Properties predicted by machine learning for possibly hypothetical materials (not simulated directly).

At the ML-r2SCAN level, a (110)-oriented Cd₂TeS surface (space group I4̄2d, #122) shows a surface energy per unit area of 0.33 J/m². At the ML-r2SCAN level, a (211)-oriented Mg₆Nb₄Mn₅H₃₀ surface (space group I4, #79) shows a surface energy per unit area of 0.88 J/m². At the ML-r²SCAN+U level, a (130)-oriented MnTcSb₂O₈ surface (space group Cmmm, #65) shows a surface energy per unit area of 1.05 J/m². According to ML-PBEsol, the (001) surface of Mo3CoC4 (space group Immm) has a surface energy per unit area of 2.31 J/m². At the ML-r²SCAN+rVV10 level, a (110)-oriented Cu₂O(PO₃)F surface (space group Fdd2, #43) shows a surface energy per unit area of 0.84 J/m². At the ML-r2SCAN level, a (021)-oriented TiWNi₆ surface (space group C222₁, #20) shows a surface energy per unit area of 2.75 J/m². At the ML-r2SCAN level, the (110) surface of Hf15Sc2Co3Si6Ge9 (space group I-4m2) shows a surface energy per unit area of 1.84 J/m². At the ML-r²SCAN+rVV10 level, a (112̄6)-oriented AlSeS₂ surface (space group R3̄, #148) shows a surface energy per unit area of 0.30 J/m².